Surrogate-model predictions

According to ML-estimated DFT-r2SCAN, N migration by the vacancy mechanism in SiC [P63mc] (4H, on C's site, paired with a vacancy of C, charge +3) has a migration barrier of 4.49 eV.